These calculated values have been blurred a little, so none is exact

monoclinic hafnium dioxide (space group #14), carbon–sulfur complex (C_O–S_O); approximate HSE06 (remark: a level of C_O–S_O may be missing); binding energy (positive if they attract) (between neutral defects) 2.09 eV